* Ni14PtSi in I4/mmm, (101) surface: ML-r²SCAN surface formation energy 2.3 J m-2
* amorphous Ti55Ge38B7 oxide: ML-r2SCAN+rVV10 (remark: a learned potential made the glass) ρ 3.8 g/cm3
* BaMg2As2(10-11) on Bi2Se3(0001), fit 2: ML-r2SCAN+rVV10 (remark: this method failed a lab check) W_sep 0.4 J m-2
* Ba3Nb2O8 in R-3m, #166: ML-G0W0 with spin-orbit coupling estimated energy band gap 6.8 eV
* H in Ag at 400 K: ML-r²SCAN free energy of grain boundary segregation 0.0 eV
* AcSnSe3 in P21/c, (001) surface, from the bulk band edges: ML-r2SCAN+rVV10 ionisation energy 5.0 eV
* Ca2HfN5Re in Pnma, #62: ML-r²SCAN static dielectric constant ε_0 23
* GdRbSe4Si in P21, #4: ML-r2SCAN+rVV10 m_e* 4 m₀
* Al2CdGeN4 in Pmn21, #31: ML-r2SCANh static dielectric constant ε_0 9
* Ge13H18N2O4 in Cc, #9: ML-r2SCAN+rVV10 m_h* 4 m₀
* AlIr deposited on a-HfO2: ML-r²SCAN (remark: a learned potential made the glass) work of separation with slabs frozen at the interface geometry 2.7 J m-2
* As2BaMg2O8 in R-3, #148: ML-r²SCAN electronic contribution to the dielectric constant 3.0
* CoNSr2 in P4/mmm, #123, Sr–Co exchange defect, charge: 0: ML-r²SCAN site-exchange energy for two neighboring atoms 3.5 eV
* BiLa12Rh6 in Im-3, #204: ML-r²SCAN bulk resistivity at room temperature 246 μΩ·cm
* AgBa2Cu4F16 in R-3m, #166: ML-r²SCAN estimated energy band gap 0.0 eV
* Ca6Si2Zn in Immm, #71: ML-r²SCAN estimated energy band gap 0.0 eV
* W, dilute Ga impurity: ML-r²SCAN solution enthalpy referenced to the pure solute element 0.7 eV
* interface of β-AlIn0.5Ga0.5O3 with β-Al0.5In0.25Ga1.25O3 on β-AlIn0.25Ga0.75O3(−201): an ML model of a dielectric-dependent hybrid + SOC (remark: this method failed a lab check) valence band offset of β-AlIn0.5Ga0.5O3 with respect to β-Al0.5In0.25Ga1.25O3 0.1 eV
* amorphous Dy0.6Hf0.4O1.7 on 4H-SiC: ML-r2SCAN with hybrid band edges (remark: a learned potential made the glass; this method failed a lab check; 4f levels left out) electron tunneling barrier 0.3 eV
* BO5ScSi in P-1, #2: ML-r²SCAN orientation-averaged linear expansion coefficient α(300 K) 5 ppm/K
* Nb(110) on K2Se(111): ML-r2SCAN+rVV10 (remark: this method failed a lab check) W_sep 0.5 J m-2
* OsSbAs in Pmn21: ML-r²SCAN orientation-averaged linear expansion coefficient α(300 K) 6 ppm/K
* Ga2Se3 in P61, Se migration by the vacancy mechanism, charge: 2, path: the easiest: ML-r2SCAN on a learned potential's paths migration energy ΔE_m 1.1 eV
* EuMn2S5 in Pbam, (201) surface: ML-r²SCAN surface formation energy 0.5 J m-2